However they are worded, all statements below give machine-learned estimates of the named method's results, not calculations or measurements. Some random noise has been added.

Method: ML-estimated HSE06; property: complex binding energy (neutral defects, positive = bound); structure: the Ca-Pt pair (Ca$_{\mathrm{Ge}}$–Pt$_{\mathrm{Si}}$) in zinc-blende SiGe (an ordered alloy); value: about 1.8 eV.
Checked the ML-estimated HSE06 binding energy (positive if they attract) (between neutral defects) for Mg on Si's site next to Na on Ge's site in zinc-blende SiGe (F-43m, an ordered alloy) and got 1.8 eV.
The binding energy (neutral pair from neutral constituents, positive if bound) that ML-estimated HSE06 assigns to the Clᵢ–Pt_{Zn} complex in Te1 Zn1 is 3.06 eV.
ML-estimated HSE06 predicts the association energy (neutral defects, energy cost of separating the pair) for interstitial cobalt complexed with a substitutional palladium impurity at the aluminum site in wurtzite AlN (P63mc) to be 2.4 eV.
The ML-estimated r²SCAN number for the interface segregation energy (referenced to the dopant inside the semiconductor, negative if the best interface site attracts it) of CuAl on Si(110) with selenium substituting for Si at the interface (remark: an idealized interface) is about -2.33 eV.
Method: ML-estimated r²SCAN; property: minimum segregation energy (interface minus semiconductor interior, at the most favourable site); structure: magnesium substituting for Si at the plane of contact between RhSb (relaxed from COD 9009911) and Si(001) (remark: an idealized interface); value: -3.10 eV.
